Machine-learning estimates, not calculations

ML-r2SCAN+rVV10 gives CoSn2(101) on top of Zr2Ni(101) an ideal work of separation (W_sep) of 3.37 J/m2.
ML-r2SCAN+rVV10 gives NbAu2(11-20) on top of NdSe(100) an ideal work of separation (W_sep) of 2.08 J/m2.